Machine-learning estimates, not calculations

monoclinic HfO2, single Sn atom replacing Hf and Ag on the Hf sublattice on neighbouring sites by ML-predicted HSE06 (remark: shallow levels aren't counted) → depth of the -1/-2 level below the CBM 3.9 eV
α-quartz SiO2, substitutional Zn on the Si site adjacent to a single Zr atom replacing Si by surrogate HSE06 → defect-pair binding energy for Zn_Si(+1) + Zr_Si(0) → Zn_Si–Zr_Si(+1) 0.58 eV
NiSi2, Mn_Si with a neighbouring V_Si, fluorite-type by estimated r2SCAN → migration barrier 1.78 eV
monoclinic Ga2O3, Mg on Ga's site next to interstitial N by surrogate HSE06 → binding energy, neutral complex from neutral partners 2.36 eV
HfSiO4 (I41/amd), Mg on Hf's site next to N on O's site by ML-predicted HSE06 (remark: shallow levels aren't counted) → ε(+3/+2) above the valence band maximum 1.18 eV
CaF2 (Fm-3m), migration of interstitial nitrogen, fluorite-type, charge 0 by ML-r2SCAN → migration barrier 0.61 eV
diamond, nearest-neighbour pair of a single Ge atom replacing C and the Te_C substitutional defect by surrogate HSE06 → binding energy when E_F lies at mid-gap -1.61 eV
cuprite Cu2O, nearest-neighbor pair of interstitial Li and interstitial F by ML-predicted HSE06 → binding energy (positive if they attract) (Fermi level at the valence band's top) 0.48 eV
wurtzite GaN, interstitial Be and substitutional Sn on the Ga site side by side by surrogate HSE06 → energy lowering upon pairing, Sn_Ga(+1) + Be_i(+2) + 2 e⁻ → Sn_Ga–Be_i(+1) 0.06 eV
zinc-blende GaSb, In_Ga-K_Ga complex by ML-predicted HSE06 → energy lowering upon pairing, In_Ga(0) + K_Ga(-1) → In_Ga–K_Ga(-1) 0.03 eV
germanium, H on the Ge sublattice adjacent to the Cu_i defect by estimated HSE06 → energy released by the reaction H_Ge(-3) + Cu_i(+1) → H_Ge–Cu_i(-2) 1.17 eV
bulk 2H-WS2, Sn_int carrying total charge 0 by ML-estimated HSE06 → energy barrier for diffusion (excluding formation) 1.04 eV